Q: What does ML-DFT (r2SCAN) give for the dilute limit of Sb doping in P in Fm$\bar{3}$m, No. 225?
A: The enthalpy of dissolution of the solute from its elemental form is 0.86 eV.

Q: What does ML-r2SCAN with HSE06 band edges give for interstitial F in Sr3Ga2F12 in Pnnm (remark: further charges may be stable)?
A: The (0/−) acceptor level above the valence band is 2.53 eV.

Task: estimate the ML-hybrid DFT (HSE06) result for ordered CdTe$_{0.1}$Se$_{0.8}$S$_{0.1}$ in P2$_{1}$, No. 4.
Answer: ε$_{∞}$ 6.06

Task: estimate the ML-DFT (r2SCAN) result for Y$_{2}$MgSn$_{2}$ in Immm, No. 71.
Answer: bulk modulus B 64 GPa

Q: What does ML-DFT (r2SCAN) give for a (10$\bar{1}$0) slab of ZrSb in P6$_{3}$/mmc, No. 194?
A: The vacuum work function is 4.32 eV.

Task: estimate the ML-DFT (r2SCAN) result for MoMgAsO in P4/nmm, No. 129.
Answer: ω$_{p}$ 3.54 eV

Task: estimate the ML-DFT (r2SCAN) result for KCuCO$_{3}$ in C2/m, No. 12.
Answer: m$_{e}$* 1.25 m_e

Q: What does ML-DFT (r2SCAN) give for a (112) slab of ordered Ba$_{0.5}$Sr$_{0.5}$Ge$_{2}$Pd$_{2}$O$_{4}$ in I4/mcm, No. 140?
A: The specific surface energy is 0.77 J m⁻².

Q: What does ML-DFT (r2SCAN) give for Si$_{19.5}$Al$_{16.6}$O$_{63.9}$ glass (remark: a learned potential made the glass)?
A: The formation energy per atom is -2.99 eV atom⁻¹.

Q: What does ML-r2SCAN+rVV10 with HSE06 band edges give for Cmcm ScGe(010) on P63/mmc GaSe(0001) (remark: this method failed a lab check)?
A: The n-type SBH is 0.13 eV.

Task: estimate the ML-DD-r2SCANH with spin-orbit coupling result for ordered Al$_{0.5}$In$_{1.5}$PbCl$_{8}$ in Cmcm, No. 63.
Answer: estimated band gap 5.83 eV

Task: estimate the ML-r2SCAN with HSE06's shift result for Hf$_{14.8}$B$_{11.3}$Si$_{7}$Ti$_{2.1}$O$_{64.8}$ glass (remark: a learned potential made the glass; this method failed a lab check).
Answer: estimated Tauc gap 4.66 eV

Q: What does ML-r2SCAN and r2SCAN+rVV10 give for V6MoW2O24 in P42/mcm?
A: The ε$_{∞}$ is 6.58.

Q: What does ML-r2SCAN+rVV10 give for Au(111) on CaSnO$_{3}$(001) (orthorhombic perovskite type) (remark: this method failed a lab check)?
A: The work of separation W$_{sep}$ is 0.93 J m⁻².

Task: estimate the ML-r2SCAN+rVV10 result for Sn$_{18.8}$Zn$_{8.7}$Ge$_{8.7}$O$_{63.8}$ glass (remark: a learned potential made the glass).
Answer: ρ 5.89 g cm⁻³

Q: What does ML-r2SCAN+rVV10 with HSE06 band edges give for CoAl(110) on ZnWO4(010) (wolframite structure)?
A: The n-type SBH is 0.45 eV.